Estimates, from a fitted model

# ML-estimated fusion temperature [kelvin]; ML-estimated thermal conductivity κ [W/(cm K)]; ML-estimated bulk modulus [GPa]
KSn2I5 617 0.0042 13.7
Ag3AsO3 834 0.0068 46.4
Lu3Fe5O12 garnet 1917 0.059 163
Si4HoMo2 1945 0.10 164
TiCd2O4 1612 0.026 144
Ca(ReO4)2 948 0.025 26.5
Rb2SeI6 686 0.0046 13.6
FS (Fdd2, orthorhombic) 185 0.018 6.5